Properties predicted by machine learning for materials that may not exist (not calculations):

Sr3SiO(010)/CaMg2N2(0001) heterojunction / ML-r2SCAN+rVV10 with HSE06 band edges / CBO (Sr3SiO − CaMg2N2) -1.02 eV